Machine-learning estimates for real and hypothetical materials (not calculations).

formula & symmetry & case & theory & remark & result \\
\hline
RbNdS$_{2}$ (0001) covered by Ti$_{8}$C$_{5}$ (0001) & - & - & ML-r2SCAN+rVV10 with HSE06 band edges & this method failed a lab check; 4f levels left out & electron barrier 2.82 eV \\
Y7ScNb8O32 & C2 & (10-2) surface, from the bulk band edges & ML-DFT-HSE06 & - & ionization energy 8.08 eV \\